Estimated by a model fitted to DFT

film of CoSi₂ (110) [Fm3̄m] on CaCd₂P₂ (0001) [P3̄m1]
functional: ML-estimated r2SCAN+rVV10
remark: this method failed a lab check: work of separation
work of separation: 1.32 J/m²

film of V₃B₄ (001) [Immm] on Sb₂Te₂Se (0001) [R3̄m]
functional: ML-estimated r2SCAN+rVV10
remark: this method failed a lab check: work of separation
work of separation: 1.86 J/m²